Learned estimates of DFT results for possibly hypothetical materials.

With ML-DD-r²SCANH with spin-orbit coupling, we obtain for monoclinic Ca2Rb2O3 (space group P21/c) a predicted band gap of 5.50 eV. Calculations on the (10-10) surface of hexagonal ordered Al1.5Ga1.5Ni (space group P63/mcm) with ML-RPBE yield an OH adsorption energy using the revised PBE functional of Hammer, Hansen and Nørskov of -1.08 eV. Calculations on melt-quenched amorphous Sb58Ge14Se28 with ML-r²SCAN with HSE06's shift (remark: a learned potential made the glass; this method failed a lab check) yield a predicted optical band gap (Tauc) of 0.31 eV. With ML-r²SCAN, we obtain for orthorhombic Sr2PuS3 (space group Immm) a predicted band gap of 0.00 eV. Calculations on tetragonal Hg2GeSe4 (space group I-4) (temperature: 300) with ML-r²SCAN+rVV10 yield a Tr(κL)/3 of the isotopically pure material at 300 K (BTE, r2SCAN functional) of 1.05 W/mK. Calculations on the (101) surface of tetragonal Rh6Pt16Cu8Zn3 (space group P4mm) with ML-RPBE yield a RPBE ΔE_ads(*H) of -0.44 eV. With ML-r²SCAN, we obtain for CoAl2Se4 (space group C2/m) (at 300 K) a κ_lat without phonon-isotope scattering of 3.3 W/mK. With ML-r²SCAN, we obtain for the (110) surface of monoclinic Sn3Mg8Ge3Te2O26 (space group C2/c) an ionization potential (IP) of 6.62 eV.